Compound & Method & Remark & Interfacial work of separation [J/m^2] \\
\hline
MnF₄ in bilayer form & ML-r2SCAN+rVV10 & this method failed a lab check & 0.275 \\
InCuP₂Se₆ in bilayer form & ML-r2SCAN+rVV10 & this method failed a lab check & 0.276 \\
YPS₄ in bilayer form & ML-r2SCAN+rVV10 & this method failed a lab check & 0.217 \\
bilayer NbOsSe4 & ML-r2SCAN+rVV10 & this method failed a lab check & 0.366 \\
MgPt₂S₄ in bilayer form & ML-r2SCAN+rVV10 & this method failed a lab check & 0.417 \\
CaSe₃ in bilayer form & ML-r2SCAN+rVV10 & this method failed a lab check & 0.334 \\
Zr₂SiAsTe₂ in bilayer form & ML-r2SCAN+rVV10 & this method failed a lab check & 0.412 \\
SbIO₃ in bilayer form & ML-r2SCAN+rVV10 & this method failed a lab check & 0.475 \\
bilayer MgF₂ (space group 164) & ML-r2SCAN+rVV10 & this method failed a lab check & 0.313 \\
ScSe₃ in bilayer form & ML-r2SCAN+rVV10 & this method failed a lab check & 0.380 \\
HfS₂ in bilayer form & ML-r2SCAN+rVV10 & this method failed a lab check & 0.273 \\
CuAlP₂Se₆ in bilayer form & ML-r2SCAN+rVV10 & this method failed a lab check & 0.270 \\
NbOsTe₄ in bilayer form & ML-r2SCAN+rVV10 & this method failed a lab check & 0.374 \\
NiBr₂ in bilayer form & ML-r2SCAN+rVV10 & this method failed a lab check & 0.220 \\
GeAsS in bilayer form & ML-r2SCAN+rVV10 & this method failed a lab check & 0.263 \\
SnSb₂Se₂S₂ in bilayer form & ML-r2SCAN+rVV10 & this method failed a lab check & 0.310 \\